{"compound": "pentafluorophosphorane", "space_group": "C2/m, monoclinic", "method": "ML-r2SCAN+rVV10", "estimated least direct gap [eV]": 8.01}
{"compound": "MgGa2GeO6", "space_group": "Pm, monoclinic", "method": "ML-DFT (r2SCAN)", "estimated least direct gap [eV]": 3.11}
{"compound": "Sn3GeS5", "space_group": "P21", "method": "ML-GW (G0W0 from r2SCAN)", "estimated least direct gap [eV]": 2.35}
{"compound": "AlHSe", "space_group": "Pnnm, orthorhombic", "method": "ML-r2SCAN+rVV10", "estimated least direct gap [eV]": 3.41}
{"compound": "magnesium germanium nitride", "space_group": "Pna21, orthorhombic", "method": "ML-GW (G0W0 from r2SCAN)", "estimated least direct gap [eV]": 4.75}
{"compound": "Mg4W2O9", "space_group": "C2/c, monoclinic", "method": "ML-hybrid DFT (HSE06)", "estimated least direct gap [eV]": 1.71}
{"compound": "TlSn2Cl5", "space_group": "I4/mcm", "method": "ML-r2SCAN+rVV10", "estimated least direct gap [eV]": 3.24}
{"compound": "K2ZrBr4Cl2", "space_group": "C2/m, monoclinic", "method": "ML-r2SCAN+rVV10", "estimated least direct gap [eV]": 3.12}
{"compound": "RaCaOsO6", "space_group": "Pm, monoclinic", "method": "ML-DFT (r2SCAN)", "estimated least direct gap [eV]": 1.32}
{"compound": "LiAg2InS3", "space_group": "P21/c, monoclinic", "method": "ML-r2SCAN+rVV10", "estimated least direct gap [eV]": 1.19}
{"compound": "In2TeSe2", "space_group": "Cc, monoclinic", "method": "ML-r2SCAN+rVV10", "estimated least direct gap [eV]": 1.16}
{"compound": "MgP4O12", "space_group": "C2/c", "method": "ML-hybrid DFT (HSE06)", "estimated least direct gap [eV]": 4.78}